Estimates for ideal, clean interfaces

Within ML-estimated r²SCAN+rVV10, tetragonal MoO2(100) with a monoclinic TaSe3(001) overlayer is found to have a work of separation of 0.3 J/m².
cubic Na3OCl(110) with a tetragonal SrGa4(103) overlayer was studied in ML-estimated r²SCAN+rVV10 (remark: this method failed a lab check: work of separation), where its work of separation equals 0.7 J/m².
Within ML-estimated r²SCAN+rVV10, cubic Ti3InN(100) with a tetragonal Ti5Si4(001) overlayer is found to have a work of separation of 3.6 J/m².
Within ML-estimated r²SCAN+rVV10, hexagonal Co(10-11) with a tetragonal IrO2(100) overlayer is found to have a work of separation of 3.4 J/m².
Within ML-estimated r²SCAN+rVV10, cubic Ti2C(111) with an orthorhombic W2C(010) overlayer is found to have a work of separation of 5.4 J/m².
hexagonal AlB2(0001) with an orthorhombic Ru5Si3(010) overlayer was studied in ML-estimated r²SCAN+rVV10, where its work of separation equals 4.2 J/m².
Within ML-estimated r²SCAN+rVV10, P4/mmm FePd(001) on Fd-3m LaMg2(111) is found to have a work of separation of 3.2 J/m².
cubic PrB6(111) with a hexagonal Nb5N6(0001) overlayer was studied in ML-estimated r²SCAN+rVV10, where its work of separation equals 1.9 J/m².
tetragonal Co2B(101) with a cubic V3Ge(100) overlayer was studied in ML-estimated r²SCAN+rVV10, where its work of separation equals 4.6 J/m².
tetragonal TaAs(001) with a cubic Pd13Te3(100) overlayer was studied in ML-estimated r²SCAN+rVV10, where its work of separation equals 4.1 J/m².
Within ML-estimated r²SCAN+rVV10, cubic Si(111) with a tetragonal KN3(100) overlayer is found to have a work of separation of 0.8 J/m².
hexagonal CaAgAs(10-10) with a cubic Co(111) overlayer was studied in ML-estimated r²SCAN+rVV10 (remark: this method failed a lab check: work of separation), where its work of separation equals 2.4 J/m².
Within ML-estimated r²SCAN+rVV10, HfO2(110) [Pca21] with a cubic Ni3Si(110) overlayer (remark: this method failed a lab check: work of separation) is found to have a work of separation of 2.8 J/m².
cubic YNiSb(100) with a hexagonal ZrNi3(0001) overlayer was studied in ML-estimated r²SCAN+rVV10 (remark: this method failed a lab check: work of separation), where its work of separation equals 2.6 J/m².
the interface between Cu(001) and KTaO3(110) was studied in ML-estimated r²SCAN+rVV10 (remark: this method failed a lab check: a work of adhesion's change between two substrates), where its work of separation equals 0.9 J/m².
Within ML-estimated r²SCAN+rVV10, orthorhombic CaCl2(110) with a tetragonal GeO2(100) overlayer is found to have a work of separation of 0.6 J/m².
Within ML-estimated r²SCAN+rVV10, Fm-3m PtSn2(110) on Pnma CoB(210) is found to have a work of separation of 2.2 J/m².
Within ML-estimated r²SCAN+rVV10, the interface between La(001) and YTaO4(−111) (remark: this method failed a lab check: a work of adhesion's change between two substrates) is found to have a work of separation of 1.3 J/m².
cubic Au(110) with a hexagonal NbN(10-11) overlayer was studied in ML-estimated r²SCAN+rVV10, where its work of separation equals 3.2 J/m².
Pm-3m ErMg(110) on Pnma TcP3(100) was studied in ML-estimated r²SCAN+rVV10 (remark: this method failed a lab check: work of separation), where its work of separation equals 3.2 J/m².
Within ML-estimated r²SCAN+rVV10, cubic La(100) with a hexagonal Be(0001) overlayer is found to have a work of separation of 2.6 J/m².
Within ML-estimated r²SCAN+rVV10, rhombohedral TlSbTe2(10-14) with a tetragonal Mo5Si3(110) overlayer (remark: this method failed a lab check: work of separation) is found to have a work of separation of 2.3 J/m².
tetragonal Pt3Ge(101) with a tetragonal TiAl3(101) overlayer was studied in ML-estimated r²SCAN+rVV10, where its work of separation equals 4 J/m².
cubic GaP(111)B with a trigonal CaMg2As2(0001) overlayer was studied in ML-estimated r²SCAN+rVV10, where its work of separation equals 1.3 J/m².
Within ML-estimated r²SCAN+rVV10, orthorhombic Ge2ON2(100) with an orthorhombic ZrSi(001) overlayer (remark: this method failed a lab check: work of separation) is found to have a work of separation of 3.1 J/m².
tetragonal ZrO2(100) with a cubic LuMg(110) overlayer was studied in ML-estimated r²SCAN+rVV10 (remark: this method failed a lab check: work of separation), where its work of separation equals 2.6 J/m².
Within ML-estimated r²SCAN+rVV10, orthorhombic ScAlN2(010) [wurtzite (10-10)] with an orthorhombic BaBr2(001) overlayer is found to have a work of separation of 1 J/m².
Within ML-estimated r²SCAN+rVV10, orthorhombic OsP2(101) with a tetragonal PbClF(001) overlayer is found to have a work of separation of 0.8 J/m².
Within ML-estimated r²SCAN+rVV10, rhombohedral UO2F2(0001) with an orthorhombic NiB(010) overlayer (remark: this method failed a lab check: work of separation) is found to have a work of separation of 0.5 J/m².
the interface between Pt3Sn(111) and rutile-type SiO2(110) was studied in ML-estimated r²SCAN+rVV10 (remark: this method failed a lab check: a work of adhesion's change between two substrates), where its work of separation equals 0.6 J/m².
Within ML-estimated r²SCAN+rVV10, R-3 ZnPtF6(01-12) on R-3m RbDyS2(10-14) is found to have a work of separation of 0.7 J/m².
tetragonal SrO2(001) with a tetragonal PtS(001) overlayer was studied in ML-estimated r²SCAN+rVV10, where its work of separation equals 0.4 J/m².